Properties predicted by machine learning for known or invented materials (not calculations):

## ZnCs₂SbH in P2₁/m, No. 11
ML-r2SCAN+rVV10 results
mean electron effective mass: 0.65 m_e

## Zn5AlAs in P4/mmm, (100) surface
ML-r²SCAN results
work function: 4.27 eV

## GaAs0.25Sb0.75/Hg0.375Mg0.625S0.5625Se0.4375 on InP(001)
ML-HSE06+SOC results
remark: this method failed a lab check
hole barrier from the first layer into the second: 1.82 eV

## lanthanum tantalum nickel selenide LaTaNiSe₄ in C222, No. 21
ML-r²SCAN results
estimated band gap: 0.40 eV